Machine-learning estimates, not calculations

The (Mg_Si–Na_i) defect complex in 4H-carborundum was studied in ML-DFT-HSE06, where its pair binding energy (energy released on pairing) for (Mg_Si-Na_i)• from Mg_Si× + Na_i• equals 0.52 eV.

P on Hf's site next to W on Hf's site in monoclinic HfO2 [P21/c] was studied in estimated DFT-HSE06 (remark: shallow levels aren't counted), where its (-/2-) level relative to the valence band maximum equals 4.93 eV.